Estimated by a model fitted to DFT

Within ML-predicted r2SCAN+rVV10, Ni(001) on OsB2(210) (ruthenium diboride structure) (remark: this method has passed no lab check, and failed one on pairs that react) is found to have a work of separation of 3.91 J/m².
VNi₃(112) (I4/mmm)/SrAg₅(0001) (P6/mmm) was studied in ML-predicted r2SCAN+rVV10, where its work of separation equals 2.86 J/m².
Within ML-predicted r2SCAN+rVV10, Pt(100) (Fm-3m)/PtCoO₂(11-20) (R-3m) is found to have a work of separation of 2.71 J/m².
Pt₃Ge₂(100) (Pnma)/SrSn₂As₂(0001) (R-3m) was studied in ML-predicted r2SCAN+rVV10, where its work of separation equals 1.74 J/m².
Within ML-predicted r2SCAN+rVV10, Bi₂GeO₅(110) (Cmc2₁)/BaTiO₃(110) (P4mm) is found to have a work of separation of 1.29 J/m².
Mo(110) on a B-ended ScB₂(11−21) substrate was studied in ML-predicted r2SCAN+rVV10 (remark: this method has passed no lab check, and failed one on pairs that react), where its work of separation equals 4.9 J/m².
Rh(111) on a TeO₂(101) substrate was studied in ML-predicted r2SCAN+rVV10 (remark: this method failed a lab check: a work of adhesion's change between two substrates), where its work of separation equals 1.17 J/m².
Within ML-predicted r2SCAN+rVV10, Fm-3m YSb(100) on P4/nmm BaHBr(001) (remark: this method failed a lab check: work of separation) is found to have a work of separation of 0.76 J/m².